| compound | space group | case | functional | remark | electron affinity (EA) [eV] |
|---|---|---|---|---|---|
| HgCdTe₂(111̄) | Cm | from the bulk band edges | ML-DFT-HSE06 | - | 4.8 |
| W₃Mg₂O₈(223̄) | Cm | from the bulk band edges | ML-DFT-HSE06 | - | 3.3 |
| BiTe₃(110) | P4̄2₁m | from the bulk band edges | ML-r2SCAN+rVV10 | - | 4.3 |
| GaAs | F-43m | (110) surface, from the bulk band edges | ML-DFT-HSE06 | - | 3.9 |
| Ho₂ZnS₂O₁₄Si₂(001) | P1̄ | from the bulk band edges | ML-DFT-HSE06 | 4f levels left out | 1.9 |
| LaAlVCu2O7 | P21 | (101) surface, from the bulk band edges | ML-DFT-HSE06 | - | 3.8 |
| Ba6GdSc2O9F3 | P1 | (100) surface, from the bulk band edges | ML-DFT-HSE06 | - | -0.5 |
| Be₂CaP₂(0001) | P3̄m1 | from the bulk band edges | ML-DFT-HSE06 | - | 3.4 |
| In3GaSb4 | P-43m | (210) surface, from the bulk band edges | ML-DFT-HSE06 | - | 4.3 |
| Ni₂Cd₇ZnMg₁₄O₂₄(100) | P2₁ | from the bulk band edges | ML-DFT-HSE06 | - | 2.5 |
| Ge₂As₂O₇(011) | P1̄ | from the bulk band edges | ML-DFT-r2SCAN | - | 2.9 |
| Gd5Ru2O12 | C2/m | (310) surface, from the bulk band edges | ML-DFT-r2SCAN | - | 4.3 |